# Neural-network predictions for real and hypothetical materials (not first-principles results)

ML-r2SCAN+U run on BaGe8C16 (space group P-1) finished: electron effective mass = 0.45 electron masses
ML-r2SCAN run on CaAlF5 (space group P-1) finished: electron effective mass = 0.59 electron masses
ML-r2SCAN run on NaCrCO6 (space group P312) finished: electron effective mass = 8.2 electron masses
ML-r2SCAN run on CsCr2GaP2O13 (space group P-1) finished: electron effective mass = 15.7 electron masses
ML-r2SCAN run on NaLiWO4 (space group P4_122) finished: electron effective mass = 6.1 electron masses
ML-r2SCAN+rVV10 run on Cs2K2TlCd2InCl12 (space group C2) finished: electron effective mass = 1.06 electron masses
ML-HSE06 run on PdF3 (space group P321) finished: electron effective mass = 1.37 electron masses
ML-r2SCAN+rVV10 run on Li2Mg3Br8 (space group P4/mmm) finished: electron effective mass = 0.35 electron masses